Surrogate-model predictions

{"compound": "4H-silicon carbide", "space_group": "P6₃mc", "system": "Vac_C-mediated S_C diffusion, q = -2", "method": "surrogate HSE06", "migration barrier [eV]": 4.07}